Properties predicted by machine learning for materials that may not exist (not calculations).

## Zn-Na-Ru compound Zn5NaRu6 [Immm]
ML-r2SCAN meta-GGA results
resistivity times mean free path along best axis: 8 ×10⁻¹⁶ Ω m²

## Sc3Zn2RuGe3 [Amm2]
ML-r2SCAN meta-GGA results
resistivity times mean free path along best axis: 19 ×10⁻¹⁶ Ω m²

## Sr-Mg-Hg compound SrMg3Hg2 [P3m1]
ML-r2SCAN meta-GGA results
resistivity times mean free path along best axis: 15 ×10⁻¹⁶ Ω m²

## Ti8Pu3N4 (titanium plutonium nitride) [C2/m]
ML-r2SCAN meta-GGA results
resistivity times mean free path along best axis: 25 ×10⁻¹⁶ Ω m²

## La3Gd3Ni6O13 (lanthanum gadolinium nickel oxide) [Immm]
ML-r2SCAN meta-GGA results
resistivity times mean free path along best axis: 35 ×10⁻¹⁶ Ω m²

## La-Mg-Ir compound La2MgIr8 [P4/mmm]
ML-r2SCAN meta-GGA results
resistivity times mean free path along best axis: 11 ×10⁻¹⁶ Ω m²

## Li-Ta-Ir compound LiTaIr6 [P4/mmm]
ML-r2SCAN meta-GGA results
resistivity times mean free path along best axis: 7 ×10⁻¹⁶ Ω m²

## Sc-Pd-Ag compound Sc2Pd2Ag [C2/c]
ML-r2SCAN meta-GGA results
resistivity times mean free path along best axis: 16 ×10⁻¹⁶ Ω m²

## AuCu3Nb3PtRh [P-6]
ML-r2SCAN meta-GGA results
resistivity times mean free path along best axis: 14 ×10⁻¹⁶ Ω m²

## Ti4WIr5 [P4/mmm]
ML-r2SCAN meta-GGA results
resistivity times mean free path along best axis: 7 ×10⁻¹⁶ Ω m²

## Y2Ni3PdSi4 (yttrium nickel palladium silicide) [R3m]
ML-r2SCAN meta-GGA results
resistivity times mean free path along best axis: 10 ×10⁻¹⁶ Ω m²

## Sc-Al-Ga compound Sc4Al2Ga5 [P2/m]
ML-r2SCAN meta-GGA results
resistivity times mean free path along best axis: 12 ×10⁻¹⁶ Ω m²